# Surrogate-model predictions for possibly hypothetical materials (not first-principles results)

When YLaO$_3$ (yttrium lanthanum oxide) [C2/c] is calculated with ML-HSE06, on the structure from r2SCAN, the HSE06 electronic dielectric constant is 3.78.
When Zr6FeRu [Amm2] is calculated with ML-DFT (r2SCAN), the compression modulus is 106 GPa.
We ran an ML model of a dielectric-dependent hybrid + SOC on the interface of Ag$_{0.5}$K$_{0.5}$NbO$_3$ with Y$_{0.5}$La$_{0.5}$ScO$_3$ (substrate: AgNbO$_3$(001)) (remark: this method failed a lab check) and found that its valence band offset of K$_{0.5}$Ag$_{0.5}$NbO$_3$ with respect to La$_{0.5}$Y$_{0.5}$ScO$_3$ is 0.41 eV.
When the Mn$_6$SiMo$_3$ (122) surface [Amm2] is calculated with ML-DFT (r2SCAN), the work function is 4.25 eV.